Values estimated by a neural network for known or invented materials (not first-principles results).

Formula; Space group; Method; D(E_F) [per eV per atom]
Hf15Zn6Fe9Te40; P-6m2; ML-r2SCAN+rVV10; 0.253
Sc9Bi5S13N3; I4mm; ML-r²SCAN; 0.164
La2Ti3Ge4; P21/c; ML-r²SCAN; 0.652
Al2NiGa2; C2/m; ML-r²SCAN; 0.289